Rough figures, taken from calculations and perturbed at random.

Evaluating the migration barrier (in all three dimensions) for diffusion of interstitial Ge in bixbyite Y₂O₃ (neutral) with approximate DFT-r2SCAN gives 0.62 eV.
Turning to diffusion of interstitial Fe in rhombohedral LaAlO₃ (neutral) (remark: At the highest saddle the closed shell isn't the lowest electronic state; If the spin changes on the way, to 2 unpaired electrons, the barrier in r2SCAN could be as low as 1.96 eV; If the spin changes on the way, to 2 unpaired electrons, the barrier in HSE06 could be as low as 1.80 eV), the approximate DFT-HSE06 migration barrier (in all three dimensions) amounts to about 2.3 eV.
Method: approximate DFT-HSE06; property: migration barrier (along [1 -1 0]); structure: diffusion of interstitial F in rutile TiO₂ (+1 charge state) (remark: At the highest saddle the closed shell isn't the lowest electronic state); value: 2.43 eV.
Property: migration barrier (within the (1 0 0) plane); system: diffusion of interstitial Li in monoclinic HfO₂ (+1 charge state); approximate DFT-HSE06 value: about 1.09 eV.
The migration barrier (within the (0 0 1) plane) for B migration by the interstitial mechanism in MoS2 (P63/mmc, bulk 2H, charge +1), according to approximate DFT-HSE06, is 0.1 eV.
For diffusion of interstitial S in diamond-cubic C (neutral), the migration barrier (in all three dimensions) at the approximate DFT-HSE06 level of theory is 3.87 eV.
The migration barrier (in all three dimensions) for diffusion of interstitial F in zinc-blende ZnTe (-1 charge state), according to approximate DFT-HSE06, is about 1.1 eV.
